## K2NiI2Cl2 (Cmmm)
ML-r²SCAN+rVV10 results
hole density of states mass: 2.39 m_e

## AgScMo2O8 (P-3m1)
ML-r²SCAN shifted to the HSE06 gap results
onset of direct absorption at 1 per μm: 4.61 eV

## Na2LiMg3Si3F21 (P-1)
ML-HSE06 results
electronic polarisability: 16.7 Å³ per formula unit

## La2Cu2O2TeS (P4mm)
ML-r2SCAN results
refractive index: 2.70

## Y2Ge5S2O11 (P-4)
ML-r²SCAN shifted to the HSE06 gap results
efficiency of an ideal solar cell 0.5 μm thick by direct absorption: 0.0 %

## Ba16Li12Cu3Ag (Immm)
ML-r2SCAN results
Young's modulus: 16.3 GPa

## In2Cl3F3 (R3)
ML-r2SCAN results
longitudinal sound speed: 3.30 km/s

## Zr6MnAg (I4/mmm)
ML-r2SCAN results
elastic constant (C66): 38.6 GPa

## TlSrCl3 (P21/m)
ML-r²SCAN + spin-orbit coupling results
valence spin splitting: 0.00 meV

## Pd15Se2 (P-4m2)
ML-r²SCAN+rVV10 results
Debye temperature of the mean phonon frequency: 253 K

## La4CoGa8 (Pmm2)
ML-r2SCAN results
size of the spin polarisation at Fermi level: 0.9 %

## Cu5MnGa6O13 (P-6m2), at 300 K
ML-r²SCAN+U results
heat capacity weighted anharmonic linewidth percent of frequency: 1.53